Estimates from a network trained on simulations for real and hypothetical materials.

We ran ML-r²SCAN on the (110) face of TlEuMo₂O₈ (space group P4/nnc) and found that its VBM depth below vacuum is 7.0 eV.
When Al₂O₃–Na₂O–SiO₂ glass (38.4 mol% Al₂O₃, 21.6 mol% Na₂O, 40 mol% SiO₂) is calculated with ML-r2SCAN with HSE06's shift (remark: a learned potential made the glass; this method failed a lab check), the estimated Tauc-plot optical bandgap is 5.6 eV.
When Ca₅Ir₂Pt₃O₁₅ (space group P2₁) is calculated with ML-evGW0, the estimated bandgap energy is 1.3 eV.
When Gd on Na's site in NaCuZrS3 (space group Cmcm) (in the growth that favours it most) is calculated with ML-r2SCAN with HSE06 band edges (remark: further charges may be stable), the ΔH_f (E_F = E_VBM + E_g/2) is 0.1 eV.
When crystalline Sb₃RhN₄ on a hafnium oxide substrate, with 4.5 interfacial O atoms per nm² is calculated with ML-r²SCAN (remark: a learned potential made the glass), the W_sep (unrelaxed) is 2.8 J m-2.
We ran ML-r2SCAN+rVV10 on 1L-Bi₂Se₃/zirconium nitride (100) and found that its W_ad (unrelaxed) is 1.7 J m-2.
We ran ML-r2SCAN+rVV10 on Bi₂MgTiMoO₉ (space group Pmmm) and found that its shear modulus G is 70 GPa.
When 1L-ZrS₂/tantalum nitride (110) is calculated with ML-r2SCAN+rVV10, the W_ad (unrelaxed) is 2.2 J m-2.
When Na₆Zr₈XeO₂₃ (space group P-1) is calculated with ML-r²SCAN, the CBM effective mass is 8 m_e.
We ran an ML model of a dielectric-dependent hybrid with spin–orbit coupling on β-Al0.5In0.25Ga1.25O3/β-Al1.25In0.25Ga0.5O3 on β-In0.25Ga1.75O3(010) (remark: this method failed a lab check) and found that its VBM of the first layer relative to the second layer is 0.2 eV.
When sodium bismuthate (space group R-3c) (calculated at 300 K) is calculated with ML-r²SCAN, the lattice contribution to thermal conductivity in the isotopically pure limit is 5 W m⁻¹ K⁻¹.
We ran ML-HSE06 with spin–orbit coupling on the Ga₀.₄₃₇₅In₀.₅₆₂₅As/In₀.₉₃₇₅Ga₀.₀₆₂₅As₀.₃₁₂₅P₀.₆₈₇₅ heterojunction on GaAs₀.₁₂₅Sb₀.₈₇₅(001) (remark: this method failed a lab check) and found that its VBM of the first layer relative to the second layer is 0.3 eV.